Machine-learning estimates, not calculations

| crystal | symmetry | case | theory | remark | result |
|---|---|---|---|---|---|
| cubic Y2O3 | Ia-3 | first-neighbour pair formed by the V_Y defect and the Be_Y substitutional defect | estimated HSE06 | - | binding energy (positive if they attract) (Fermi level at mid-gap) -0.38 eV |
| HfO2 | - | interstitially diffusing Ti, q = 0, polar orthorhombic | ML-estimated r2SCAN | - | diffusion barrier 2.28 eV |
| wurtzite GaN | P63mc | Cl_N-Ge_Ga pair | surrogate HSE06 | - | defect-pair binding energy for Cl_N(0) + Ge_Ga(+1) → Cl_N–Ge_Ga(+1) 0.55 eV |
| GaAs | - | C_As–V_As complex in charge state +2, zinc-blende | ML-estimated HSE06 | - | diffusion barrier 2.35 eV |
| wurtzite AlN | - | Fe_Al-Sn_Al complex | ML-estimated HSE06 | - | binding energy for Fe_Al(0) + Sn_Al(+1) → Fe_Al–Sn_Al(+1) 0.01 eV |
| monoclinic ZrO2 | - | interstitial C next to interstitial H | surrogate HSE06 | shallow levels aren't counted | distance of the +1/-1 level below the conduction band 2.03 eV |
| tungstenite (WS2) | P63/mmc | As replacing a S atom paired with Be replacing a W atom | surrogate HSE06 | - | binding energy for As_S(-1) + Be_W(-1) → As_S–Be_W(-2) 0.13 eV |
| silicon | - | vacancy of Si next to interstitial Na | surrogate HSE06 | shallow levels aren't counted | distance of the +1/0 level below the conduction band 0.91 eV |
| α-quartz SiO2 | - | nearest-neighbour pair of a single Li atom replacing Si and C at a site normally held by O | ML-HSE06 | - | pair binding energy at total charge -3 0.01 eV |
| bixbyite In2O3 | - | nearest-neighbour configuration of interstitial N and a single Ca atom replacing In | surrogate HSE06 | shallow levels aren't counted | thermodynamic +2/+1 level above the valence band 0.84 eV |
| C (carbon) | #227 | Sc at a substitutional site complexed with vanadium at a substitutional site | estimated HSE06 | - | pairing energy for Sc_C[−] + vanadium_C[0] ⇌ (Sc_C–vanadium_C)[−] (> 0 is attractive) 0.74 eV |
| cubic BN | - | Hf replacing a B atom beside a Cl atom occupying a N site | ML-estimated HSE06 | - | energy released by the reaction Cl_N(0) + Hf_B(0) → Cl_N–Hf_B(0) 2.21 eV |
| fluorite CaF2 | - | nearest-neighbor pair of substitutional scandium on the calcium sublattice and carbon in place of one fluorine atom | ML-HSE06 | shallow levels aren't counted | +1/0 level relative to the VBM 4.47 eV |
| tetragonal SrTiO3 | - | extra, interstitial lithium atom beside a Ga_Ti substitution | ML-estimated HSE06 | shallow levels aren't counted | +1/0 level relative to the VBM 0.42 eV |
| Hf0.5Zr0.5O2 in hafnia's polar orthorhombic form, with Hf and Zr in alternate (001) planes | - | lithium in place of one hafnium atom next to tungsten on the hafnium site | ML-predicted HSE06 | - | binding energy (positive if they attract) (Fermi level at the conduction band's bottom) -1.33 eV |
| diamond-cubic Ge | Fd-3m | complex of Ga substituting for Ge and a Cr atom at an interstitial site | ML-estimated HSE06 | shallow levels aren't counted | transition level below conduction band (+1/0) 0.34 eV |
| beta-Si3N4 | - | In substituting for Si with substitutional In on the Si site as its nearest neighbour | ML-HSE06 | - | binding energy (positive if they attract) (In_Si(-1) + In_Si(0) → In_Si–In_Si(-1)) 0.14 eV |
| zinc-blende GaSb | F-43m | Mg on Ga's site next to interstitial F | ML-predicted HSE06 | - | binding energy of the pair in charge state 0 0.55 eV |
| cubic BAs | - | Na_B substitution beside Be substituting for B | estimated HSE06 | - | binding energy (positive if they attract) (between neutral defects) 0.64 eV |
| wurtzite BeO | P63mc | nearest-neighbor pair of tantalum replacing a beryllium atom and fluorine on the oxygen site | estimated HSE06 | - | equilibrium binding energy at mid-gap -0.35 eV |
| LaAlO3 | R-3c | mobile interstitial Au, q = +1, rhombohedral | ML-estimated r2SCAN | - | rate-limiting migration barrier 1.21 eV |
| InGaZnO4 | P2/m | nearest-neighbor pair of a Zn_Ga substitution and substitutional Mn on the In sublattice, an ordered alloy | ML-predicted HSE06 | - | energy lowering upon pairing, Mn_In(+1) + Zn_Ga(0) → Mn_In–Zn_Ga(+1) 0.46 eV |
| ZrSiO4 | I41/amd | C_Si-Ga_Zr complex | estimated HSE06 | - | binding energy, neutral complex from neutral partners 1.05 eV |
| α-Al2O3 | R-3c | Ge on Al's site next to Sb on Al's site | ML-predicted HSE06 | - | binding energy (positive if they attract) (Ge_Al(-3) + Sb_Al(-2) → Ge_Al–Sb_Al(-5)) -0.49 eV |